Estimates, from a fitted model

Columns: ML-estimated Poisson's ratio ν; ML-estimated Debye θ [K]; ML-estimated thermal conductivity [W/(cm K)]; ML-estimated volume per atom [Å³/atom]; ML-estimated temperature of fusion [K]
ZrBe3: 0.18, 660, 0.44, 11.68, 1900
Ti0.01C0.99O2: 0.27, 210, 0.061, 14.29, 260
VGe: 0.20, 480, 0.072, 14.52, 1600
Ge2CBr12: 0.27, 110, 0.0071, 34.5, 280
GeCl2: 0.27, 180, 0.016, 26.0, 420
Ga0.75In0.25P: 0.26, 400, 0.19, 21.5, 1400
Re3P7 (space group Im-3m, no. 229): 0.22, 530, 0.15, 14.48, 2000
Sm2BaAl2O7: 0.24, 530, 0.032, 12.22, 2000
Ca4TeO7: 0.27, 510, 0.029, 12.98, 2300
TiC0.14N0.7623P0.0077 (space group Fm-3m, no. 225): 0.21, 880, 0.36, 9.87, 3100
FeGe2H11: 0.25, 330, 0.020, 9.47, 350
Ba3Ca6MoP8O31: 0.27, 460, 0.023, 13.35, 1600
Sr7Mn2Au3: 0.31, 150, 0.009, 34.7, 900
Ti2Ni3Br4N: 0.28, 210, 0.024, 19.37, 1100
LaNbBi2O7: 0.27, 320, 0.009, 14.59, 1600
Ce0.08Nd0.92Co1.71As2 (space group I4/mmm, no. 139): 0.26, 310, 0.09, 17.08, 1600